In place of calculations or measurements, all entries below give a machine-learned model's estimate of what the named method would yield. Some random noise has been added.

Within estimated DFT-r2SCAN, the dopant segregation energy for the Hf_i defect placed at the Hf5Ge3 (Mn5Si3 type)-on-Si(001) interface (remark: an idealized interface) comes to -2.9 eV.
The value we adopt for the estimated DFT-r2SCAN best-site segregation energy (interface minus semiconductor interior) of Ru at an interstitial site at the plane of contact between C49-TiSi2 and SiGe(001) (remark: an idealized interface) is -2.7 eV.
Estimated DFT-r2SCAN puts the bulk-to-interface segregation energy for one Nb atom in an interstitial position at the interface between ScGa3 (relaxed from COD 1523115) and Si(110) (remark: an idealized interface) at -1.7 eV.
Here the best-site segregation energy (interface minus semiconductor interior) for interstitial S at the SiGe(001) face beneath a layer of Y2Au (relaxed from COD 2018284) (remark: an idealized interface) is given by estimated DFT-r2SCAN as -6.2 eV.
Our estimated DFT-r2SCAN estimate of the best-site segregation energy for the WGe2/Si(110) heterointerface hosting Sb on the Si sublattice (remark: an idealized interface) is -1.3 eV.
For the Ag_i defect at the interface of SrSi on SiGe(110) (remark: an idealized interface), the solute segregation energy (energy with the dopant at its preferred interface site less that with it in the semiconductor) at the estimated DFT-r2SCAN level of theory is about -2.6 eV.
For the interface segregation energy for Pt at an interstitial site sitting between the VSi2 film and the Ge(110) surface (remark: an idealized interface), the estimated DFT-r2SCAN value is about -2.44 eV.
Modelling the Pd interstitial where Mo (bcc) meets Ge(110) (remark: an idealized interface) with estimated DFT-r2SCAN, one finds that the segregation energy (best interface site versus semiconductor bulk, negative values favour pile-up) is -2.35 eV.
What does estimated DFT-r2SCAN give for the segregation energy (dopant energy at the best interface site minus that inside the semiconductor) of the S_i defect at the interface that Ge(001) forms with ZrSi2 (remark: an idealized interface)? about -3.6 eV.
When one B atom in place of a host Si atom where Hf5Si3 meets SiGe(110) (remark: an idealized interface) is treated with estimated DFT-r2SCAN, the interfacial segregation energy (energy at the preferred interface site, taking the semiconductor interior as zero) is -0.83 eV.
The estimated DFT-r2SCAN functional places the interface segregation energy for S on a host lattice site located at the Si(111)/Hf3Si2 boundary (remark: an idealized interface) at about -2.4 eV.
For the As_Ge substitutional defect at the interface that Ge(001) forms with amorphous PrYO3 (remark: an idealized interface; a learned potential made the glass), the interface segregation energy expected from estimated DFT-r2SCAN is -0.10 eV.
The segregation energy per dopant atom for Ni at an interstitial site at the boundary between Si3Ge(001) and a film of amorphous Al0.5Ca0.5O0.91N0.23 (remark: an idealized interface; a learned potential made the glass), according to estimated DFT-r2SCAN, is about 0.06 eV.
What does estimated DFT-r2SCAN give for the segregation energy (dopant energy at the best interface site minus that inside the semiconductor) of Zn on a host lattice site placed at the LaGe-on-Si(110) interface (remark: an idealized interface)? about -2.2 eV.
